Approximate values from a learned model for real and hypothetical materials

Crystal & Method & Remark & Formation energy [eV/atom] \\
\hline
tantalum-aluminum metallic glass (60 at.% Ta and 40 at.% Al) & ML-r2SCAN & a learned potential made the glass & -0.1 \\
amorphous Al74Te26 oxide & ML-r²SCAN+rVV10 & a learned potential made the glass & -2.6 \\
a-Si-Zr-O-N (cation ratio Si:Zr = 91:9, N/(N+O) = 0.58) & ML-r²SCAN+rVV10 & a learned potential made the glass & -1.8 \\
a-AlZrOx (Al:Zr = 83:17) & ML-r²SCAN+rVV10 & a learned potential made the glass & -3.3 \\
a-Fe–N (65 at.% Fe and 35 at.% N, 2.558 g/cc) & ML-r²SCAN+rVV10 & a learned potential made the glass & 0.1 \\
amorphous Ta69Y31 oxide & ML-r²SCAN+rVV10 & a learned potential made the glass & -3.3 \\
amorphous Ti83Si10Ta7 oxide & ML-r²SCAN+rVV10 & a learned potential made the glass & -3.2 \\
a-GaSiOx (Ga:Si = 82:18) & ML-r²SCAN+rVV10 & a learned potential made the glass & -2.2 \\
a-La-Hf-O-N (cation ratio La:Hf = 83:17, N/(N+O) = 0.18) & ML-r²SCAN+rVV10 & a learned potential made the glass & -3.3 \\
a-Si:H (18 at.% H, 2.149 g/cc) & ML-r²SCAN+rVV10 & a learned potential made the glass & 0.2 \\
a-Si-Zr-O-N (cation ratio Si:Zr = 83:17, N/(N+O) = 0.31) & ML-r²SCAN+rVV10 & a learned potential made the glass & -2.4 \\
amorphous Mg37Al32Si31 oxide & ML-r²SCAN+rVV10 & a learned potential made the glass & -3.1 \\